{"compound": "orthorhombic P9H14Br2N2O3", "space_group": "No. 62", "method": "ML-r2SCAN with spin–orbit coupling", "r2SCAN gap with the coupling [eV]": 2.35}
{"compound": "triclinic C16H12F3AgO3", "space_group": "No. 2", "method": "ML-r2SCAN with spin–orbit coupling", "r2SCAN gap with the coupling [eV]": 2.98}
{"compound": "Cd4NiO6", "space_group": "R-3c", "method": "ML-r2SCAN with spin–orbit coupling", "r2SCAN gap with the coupling [eV]": 0.85}
{"compound": "cubic MgVIrZn", "space_group": "No. 216", "method": "ML-r2SCAN with spin–orbit coupling", "r2SCAN gap with the coupling [eV]": 0.23}